Approximate values from a learned model for materials that may not exist (not calculations).

[ML-r²SCAN+rVV10] amorphous Ru69Al31 oxide (remark: a learned potential made the glass): Young's modulus = 107 GPa
[ML-r²SCAN+rVV10] amorphous 86SiO2–14HfO2 (mol%) (remark: a learned potential made the glass): Young's modulus = 69 GPa
[ML-r²SCAN+rVV10] amorphous Hf78Te15Al7 oxide (remark: a learned potential made the glass): Young's modulus = 125 GPa
[ML-r²SCAN+rVV10] a-Si52C22B19O7 (ρ = 2.481 g/cm³) (remark: a learned potential made the glass): Young's modulus = 169 GPa
[ML-r²SCAN+rVV10] amorphous 30.4Al2O3–55.1SiO2–14.5B2O3 (mol%) (remark: a learned potential made the glass): Young's modulus = 75 GPa
[ML-r²SCAN+rVV10] amorphous Zn71Si16Co13 oxide (remark: a learned potential made the glass): Young's modulus = 87 GPa
[ML-r²SCAN+rVV10] a-Hf0.47Si0.27Al0.26O0.821N0.699 (remark: a learned potential made the glass): Young's modulus = 162 GPa
[ML-r²SCAN] amorphous Co83Si17 alloy (remark: a learned potential made the glass; the modulus is about 15% above a fully relaxed glass's): Young's modulus = 167 GPa